A fitted model's guesses (not first-principles results)

[ML-HSE06 on a learned potential's paths] Rb₂Na₂ZrTe₂O₉ [P2₁/c], Na vacancy diffusion, ion charge: 2, path: the easiest: E_m = 1.13 eV
[ML-r2SCAN+rVV10 on a learned potential's paths] N [P63/mmc], N migration by the vacancy mechanism, path: the easiest: E_m = 0.49 eV